{"formula": "In0.8125Ga0.1875As0.6875P0.3125/In0.125Al0.875As0.875P0.125 on Ge(110)", "xc": "ML-HSE06 + spin-orbit coupling", "remark": "this method failed a lab check", "conduction band step from In₀.₈₁₂₅Ga₀.₁₈₇₅As₀.₆₈₇₅P₀.₃₁₂₅ to In₀.₁₂₅Al₀.₈₇₅As₀.₈₇₅P₀.₁₂₅ [eV]": 0.45}